Estimates, from a fitted model

Table. ML-estimated band-gap energy [eV].
PdS₀.₈O₀.₂ | 0.9
Bi2Mg3O6 | 3.2
NaScP₂O₆ | 6.0
Ba₃Fe(GaO₃)₃ | 2.9
Ga₁.₀₇In₀.₉₃Se₃ | 2.1
Sr₂HoSbO₆ | 4.1
Zn₃Bi₂Se₁.₇Te₀.₃Cl₈ | 2.6
Rb₂NdAgBr₆ | 3.6